Within ML-r2SCAN, NaSc4Ti2Al9O23 in Pm, monoclinic is found to have a hole polaron effective mass of 9.8 mₑ.
Zr4ZnSi in P4/mcc was studied in ML-r2SCAN, where its best-axis ρλ equals 11.9 ×10⁻¹⁶ Ω m².
Sr$_2$YInSe$_5$ in Cmc2$_1$, #36 was studied in ML-HSE06, where its predicted minimum direct band gap equals 2.14 eV.
Within ML-r2SCAN, ZrHf$_2$V in Amm2, #38 is found to have a largest atom-resolved magnetic moment of 2.21 Bohr magnetons.
TiSbTe4 in P3 was studied in ML-r2SCAN+rVV10, where its ρ equals 6.12 g/cc.
Zr8CrMo7Ru16 in Imm2 was studied in ML-r2SCAN, where its imaginary part of the interband dielectric function at 5 eV equals 14.8.
Ba$_3$Sr$_{13}$Y$_2$Ni$_6$Pd$_6$ in P6/mmm, #191 was studied in ML-r2SCAN, where its optical reflectivity R at 633 nm equals 50.0 %.
Within ML-r2SCAN+rVV10, In(101) on O-ended PtCoO2(0001) (delafossite structure) (remark: this method failed a lab check) is found to have a W$_{ad}$ (capped at 2γ_metal) of 1.07 J/m^2.